Approximate values: calculated results with some random noise added.

Approximate HSE06 binding energy (positive if they attract) (between neutral defects) for a vacancy of B next to interstitial H in h-BN (P63/mmc) (remark: v_B can rearrange into a lower defect): 5.38 eV.
This section concerns S on N's site next to Y on Al's site in wurtzite AlN (P63mc), whose binding energy (positive if they attract) (between neutral defects) in approximate HSE06 is -0.29 eV.
The electron barrier from the first layer into the second for β-Al1.5In0.5O3/β-Al0.75Ga1.25O3 on β-Ga2O3(−201), according to approximate dielectric-dependent hybrid + spin-orbit coupling, is about -0.39 eV.
Next is the palladium/β-Ga2O3(100) contact (remark: this method failed its lab check), where approximate r²SCAN with HSE06 band edges puts the hole barrier at about 3.16 eV.
In the case of a Σ3(112) CSL boundary in Cu hosting oxygen in interstitial void no. 1, the segregation energy per defect from approximate r2SCAN is about -1.13 eV.
The approximate r2SCAN free energy of segregation to grain boundaries for Al in the Ti matrix (T = 800 K) is about -0.02 eV.
